At the ML-r²SCAN level, Ba2 Ni1 O8 Ra2 Ru1 [No. 156] shows a total density of states (TDOS) at E_F of 0.464 per eV per atom.

According to ML-r²SCAN, C4 Mg3 Ru1 [No. 12] has an absorption cross section per unit volume of a small sphere in water from 400 to 700 nm of 11.8 μm²/μm³.

At the ML-r²SCAN level, Au7 Bi1 Cr1 [No. 160] shows a lowest bare plasma energy over all polarisations of 3.48 eV.

According to ML-r²SCAN, CaRu2Si2 [I4/mmm] has a Poisson's ratio σ of 0.257.

At the ML-r2SCAN+rVV10 level, Ge1 Se4 Sr3 [No. 163] shows a lattice vibrational free energy at 100 K of 14.0 meV per atom.

According to ML-r²SCAN, Ir1 La2 Rh3 Si4 [No. 115] has a maximum integrated spin magnetization within an atomic sphere of 0.22 μB.

At the ML-r²SCAN level, Ba1 Cu3 O4 [No. 8] shows a n of 2.45.

At the ML-r²SCAN level, Ir3 Pt1 [No. 47] shows a spin polarization ratio at the Fermi level of -3 %.